Estimated by a model fitted to DFT

Task: estimate the ML-r2SCAN+rVV10 result for a film of Ta4N5 (100) on NbAs (001).
Answer: W_sep 3.84 J/m²

Task: estimate the ML-r2SCAN+rVV10 result for a film of Sn (100) on TaB (010).
Answer: W_sep 3.39 J/m²

Task: estimate the ML-r2SCAN+rVV10 result for a film of SnS2 (0001) on La2O2S (0001).
Answer: W_sep 0.35 J/m²

Q: What does ML-r2SCAN+rVV10 give for a film of Hf3AlN (001) on cubic TaN (100)?
A: The W_sep is 3.01 J/m².

Task: estimate the ML-r2SCAN+rVV10 result for I4/mmm NbPd3(001) on Pm-3m Cu3Au(100).
Answer: W_sep 4.67 J/m²

Q: What does ML-r2SCAN+rVV10 give for a film of ZrTe3 (001) on Rh2P (100)?
A: The W_sep is 2.29 J/m².

Q: What does ML-r2SCAN+rVV10 give for a film of Ti2GaN (10-11) on MgB2 (10-11)?
A: The W_sep is 2.85 J/m².

Q: What does ML-r2SCAN+rVV10 give for a film of Ge3N4 (10-10) on AgLaOS (102)?
A: The W_sep is 1.32 J/m².

Task: estimate the ML-r2SCAN+rVV10 result for Pd (111) bonded to B-terminated NbB2 (0001) (remark: this method has passed no lab check, and failed one on pairs that react).
Answer: W_sep 4.22 J/m²

Task: estimate the ML-r2SCAN+rVV10 result for P63/mmc Hf(0001) on I4/mcm Zr2Si(001).
Answer: W_sep 3.65 J/m²

Task: estimate the ML-r2SCAN+rVV10 result for a film of BaZrO3 (100) on cubic CdSe (100).
Answer: W_sep 1.01 J/m²

Q: What does ML-r2SCAN+rVV10 give for a film of Mo (110) on Pt3Ge (211)?
A: The W_sep is 4.71 J/m².

Q: What does ML-r2SCAN+rVV10 give for P-6m2 ZrTe(10-10) on I4/m Ba2CaWO6(110) (remark: this method failed a lab check: work of separation)?
A: The W_sep is 0.45 J/m².

Task: estimate the ML-r2SCAN+rVV10 result for Pm-3m YPt3(110) on C2/c BiO2(100) (remark: this method failed a lab check: work of separation).
Answer: W_sep 3.21 J/m²

Task: estimate the ML-r2SCAN+rVV10 result for a film of Pd4S (001) on Cu (111).
Answer: W_sep 3.39 J/m²

Q: What does ML-r2SCAN+rVV10 give for P-3m1 Nd2O3(0001) on P-3m1 SrMg2As2(0001)?
A: The W_sep is 1 J/m².

Task: estimate the ML-r2SCAN+rVV10 result for a film of AlGaAs2 (112) [zincblende (110)] on YScO3 (001).
Answer: W_sep 1.77 J/m²

Task: estimate the ML-r2SCAN+rVV10 result for Au (111) bonded to PbO (001) (remark: this method failed a lab check: a work of adhesion's change between two substrates).
Answer: W_sep 0.74 J/m²

Q: What does ML-r2SCAN+rVV10 give for a film of TiRe (111) on ZrN (100)?
A: The W_sep is 3.38 J/m².

Q: What does ML-r2SCAN+rVV10 give for Im-3m Mo(110) on F-43m GaN(110) (remark: this method failed a lab check: work of separation)?
A: The W_sep is 3.39 J/m².

Task: estimate the ML-r2SCAN+rVV10 result for Zr (0001) bonded to VC (001) (remark: this method has passed no lab check, and failed one on pairs that react).
Answer: W_sep 4.07 J/m²

Q: What does ML-r2SCAN+rVV10 give for a film of Mg3Sb2 (0001) on rhombohedral Al2O3 (01-12)?
A: The W_sep is 1.05 J/m².

Task: estimate the ML-r2SCAN+rVV10 result for a film of Co2MnGa (110) on ZnF2 (100) (remark: this method failed a lab check: work of separation).
Answer: W_sep 0.86 J/m²

Task: estimate the ML-r2SCAN+rVV10 result for a film of Ni3Si (110) on TaSb2 (10-1).
Answer: W_sep 2.55 J/m²

Task: estimate the ML-r2SCAN+rVV10 result for a film of TiIr3 (100) on Ni (111).
Answer: W_sep 5.22 J/m²

Q: What does ML-r2SCAN+rVV10 give for a film of BaNiF6 (10-10) on SrZrN2 (10-14)?
A: The W_sep is 2.6 J/m².

Q: What does ML-r2SCAN+rVV10 give for CuPd(110) on La-ended La2SiO5(010) (X1 oxyorthosilicate structure) (remark: this method failed a lab check: a work of adhesion's change between two substrates)?
A: The W_sep is 1.19 J/m².

Q: What does ML-r2SCAN+rVV10 give for a film of ThNi2 (10-10) on Sc2Se3 (001) (remark: this method failed a lab check: work of separation)?
A: The W_sep is 1.89 J/m².

Q: What does ML-r2SCAN+rVV10 give for a film of NdPt2 (110) on Ti3O (10-11)?
A: The W_sep is 4.03 J/m².

Task: estimate the ML-r2SCAN+rVV10 result for a film of Li (111) on Ni (100).
Answer: W_sep 2.71 J/m²

Q: What does ML-r2SCAN+rVV10 give for a film of Ca2V2O7 (001) on ZnV2O6 (001)?
A: The W_sep is 0.98 J/m².

Q: What does ML-r2SCAN+rVV10 give for Fm-3m LaSb(100) on Im-3m K(100)?
A: The W_sep is 0.41 J/m².